Approximate values: calculated results with some random noise added.

The transition level above valence band (+2/+1) for Si replacing B complexed with a N-on-B antisite defect in h-BN (P6_3/mmc, hexagonal), according to approximate r²SCAN, is 0.6 eV.
Property: transition level above valence band (-2/-3); system: interstitial H complexed with Ti replacing Hf in ferroelectric orthorhombic HfO2; approximate HSE value: about 5.1 eV.
With approximate PBE0, the transition level above valence band (-4/-5) for Ta replacing Hf complexed with Sr replacing Hf in HfO2 (Pca2_1, orthorhombic) (remark: some electrons of Sr_Hf–Ta_Hf(-4) may be the host's own; some electrons of Sr_Hf–Ta_Hf(-5) may be the host's own; Sr_Hf–Ta_Hf(-5) may not be converged) is about 5.83 eV.
In approximate r²SCAN, the transition level above valence band (-1/-2) associated with a B-on-N antisite defect complexed with a B-on-N antisite defect in h-BN (P6_3/mmc, hexagonal) is 4.40 eV.
Based on approximate PBE0, the transition level above valence band (+2/0) for N replacing O complexed with Al replacing Sc in cubic Sc2O3 is estimated at about 2.22 eV.
The transition level above valence band (+2/+1) obtained with approximate r²SCAN for the O self-interstitial complexed with Sn replacing In in cubic In2O3 is about -0.2 eV.
The transition level above valence band (+4/+3) that approximate r²SCAN assigns to Sn on In's site next to W on In's site in bixbyite In2O3 (Ia-3) is 1.60 eV.
When S replacing C complexed with O replacing C in 4H-SiC (P6_3mc, hexagonal) (remark: O_C–S_C(+4) may not be converged) is treated with approximate r²SCAN, the transition level above valence band (+4/+2) is 0.32 eV.
Next is C on O's site next to Fe on Ga's site in β-Ga2O3 (C2/m) (remark: the host may rearrange around C_O–Fe_Ga(+5); C_O–Fe_Ga(+5) may not be converged), where approximate PBE0 puts the transition level above valence band (+5/+3) at 2.47 eV.
We consider O replacing C in 4H-SiC (P6_3mc, hexagonal), for which the approximate r²SCAN transition level above valence band (+2/+1) is 1.82 eV.
The approximate HSE result for the transition level above valence band (+1/0) of O replacing N complexed with a N-on-B antisite defect in h-BN (P6_3/mmc, hexagonal) is about 1.7 eV.
Evaluating the transition level above valence band (0/-2) for the O self-interstitial complexed with Ga replacing In in bixbyite In2O3 (Ia-3, cubic) (remark: Ga_In–O_i(-2) is lower with its parts further apart; at or just beyond a band edge in HSE06) with approximate HSE gives about 2.72 eV.
The approximate r²SCAN result for the transition level above valence band (-2/-3) of La on Hf's site next to a vacancy of O in HfSiO4 (I41/amd) is 6.18 eV.
The approximate r²SCAN number for the transition level above valence band (0/-1) of a Zn-on-Ga antisite defect complexed with Al replacing Ga in ZnGaInO4 (P2/m, monoclinic, chemically ordered alloy) is 0.21 eV.
When the O self-interstitial complexed with F replacing O in cubic Y2O3 (remark: the host may rearrange around F_O–O_i(+2); the host may rearrange around F_O–O_i(+1)) is treated with approximate HSE, the transition level above valence band (+2/+1) is about 0.9 eV.
Note that the approximate r²SCAN transition level above valence band (0/-2) for Si replacing Zr complexed with Ca replacing Zr in monoclinic ZrO2 (remark: the host may rearrange around Ca_Zr–Si_Zr(0)) is 1.0 eV.
If approximate HSE is used for La on Al's site next to Zr on Al's site in alpha-Al2O3 (R-3c), the resulting transition level above valence band (0/-1) is 6.7 eV.
Next is interstitial N complexed with Ti replacing Hf in monoclinic HfO2 (remark: Ti_Hf–N_i(-3) can rearrange into a lower defect; Ti_Hf–N_i can rearrange into a lower defect), where approximate PBE0 puts the transition level above valence band (-1/-3) at about 4.20 eV.
